Source of all values: a machine-learned model estimating the named method's output, not calculations or measurements. Some random noise has been added.

The estimated HSE06 prediction for the binding energy (positive if they attract) (between neutral defects) of a Fe–Nb defect pair (Fe<sub>i</sub>–Nb<sub>i</sub>) in rutile germania is 0.0 eV.
For the binding energy (positive if they attract) (between neutral defects) of Ru_W-As_Se in 2H-WSe₂ (P6₃/mmc), estimated HSE06 yields 0.54 eV.
Here the energy of segregation (dopant at the optimal interface site minus dopant in the semiconductor) for the Cr interstitial where Na (bcc) meets Ge (110) (remark: an idealized interface) is given by estimated r2SCAN as about -1.2 eV.
[estimated r2SCAN+rVV10] The work of separation after relaxation for Ni (001) on SrF2 (111) with 7.0e14 Mg atoms per square centimetre between them (remark: this method failed a lab check: a work of adhesion's change between two substrates) is about 1.0 J/m².
The value we adopt for the estimated HSE06 pairing energy (positive = bound) for neutral pair from neutral constituents of Bi on Te's site next to interstitial Li in ZnTe (F-43m) is 2.19 eV.
Going by estimated HSE06, the interstitial-to-cluster binding energy for the Na interstitial held at a monovacancy with four Ga substituted in its first shell in elemental silicon-I (remark: all defects neutral) should be about 2.05 eV.
